Approximate values: calculated results with some random noise added.

Within the approximate r2SCAN approximation, the migration barrier for 3D percolation for migration of the B interstitial in cuprite Cu2O (Pn-3m, charge state -1) (remark: The program warned of excitonic_instability at the lowest form or on the highest hop, so an electronic state may not be the lowest; The lowest form's or the saddle's largest moves, in the smaller cell and then in HSE06, add up to over 0.8 Å, so HSE06's value is less sure) takes the value about 2.0 eV.
Within approximate r2SCAN, the migration barrier for 3D percolation for migration of the B interstitial in rock-salt ZrN (Fm-3m) comes to 2.78 eV.
Note on migration of the Br interstitial in ZnSe (charge state +1): migration barrier for 3D percolation with approximate HSE06 is 0.8 eV.
With exchange and correlation described by approximate r2SCAN, the migration energy barrier along the [0 0 1] direction for migration of the Ti interstitial in rutile SnO2 (P4_2/mnm, charge state +4) (remark: The lowest form's or the saddle's largest moves, in the smaller cell and then in HSE06, add up to over 0.8 Å, so HSE06's value is less sure) is about 0.80 eV.
The approximate HSE06 result for the migration energy barrier along the [0 1 0] direction of migration of the Be interstitial in orthorhombic YF3 (Pnma, charge state +2) is 0.46 eV.
